Estimated by a model fitted to DFT

With ML-predicted HSE06, we obtain for a complex of C on the O site and Sb at an In site in c-In2O3 a binding energy of the complex formed via C_O(+4) + Sb_In(+2) → C_O–Sb_In(+6) of -2.37 eV.
Calculations on a nearest-neighbor pair of Sb on the In site and Be at an In site in zinc-blende InP (space group F-43m) with ML-HSE06 yield an energy released by the reaction Be_In(-1) + Sb_In(+2) → Be_In–Sb_In(+1) of 0.57 eV.
Calculations on a nearest-neighbor pair of a missing silicon atom and arsenic at a silicon site in β-Si3N4 with ML-estimated HSE06 yield a binding energy with pair and constituents neutral of 4.16 eV.
Calculations on the Si_W substitutional defect directly beside Sn on the W sublattice in bulk 2H-WS2 with estimated HSE06 yield a binding energy of the 0 complex of 0.19 eV.
With ML-HSE06, we obtain for the Ge_Ti-Nb_Sr complex in antiferrodistortive SrTiO3 a binding energy (positive if they attract) (Ge_Ti(0) + Nb_Sr(+3) → Ge_Ti–Nb_Sr(+3)) of 0.05 eV.
With ML-predicted HSE06, we obtain for one H atom in place of a host Si atom immediately neighbouring the V_Si defect in diamond cubic Si (space group Fd-3m) a pair binding energy at total charge -1 of 1.01 eV.
With ML-predicted HSE06, we obtain for Zn on Al's site next to interstitial N in α-Al2O3 an association energy for Zn_Al(-1) + N_i(+1) → Zn_Al–N_i(0) of 0.85 eV.
With ML-HSE06, we obtain for the first-neighbour pair formed by a single O interstitial and the Si-on-B substitution in zinc-blende BAs a pair binding energy for a Fermi level at the valence band's top of 0.09 eV.
Calculations on In on Hf's site next to interstitial O in monoclinic HfO2 with ML-predicted HSE06 yield a binding energy (attraction positive) for In_Hf(-1) + O_i(0) → In_Hf–O_i(-1) of 0.18 eV.
With ML-HSE06, we obtain for Se on N's site next to interstitial Li in wurtzite GaN an energy gain upon Se_N(+1) + Li_i(+1) → Se_N–Li_i(+2) of -0.35 eV.
Calculations on Si at a Sn site next to a Sn vacancy in rutile SnO2 with estimated HSE06 yield a binding energy associated with Si_Sn(0) + v_Sn(-4) → Si_Sn–v_Sn(-4) of 0.82 eV.
With surrogate HSE06, we obtain for a N atom occupying an O site next to a Ni interstitial in cubic Y2O3 (space group Ia-3) a E_B (neutral) of 1.62 eV.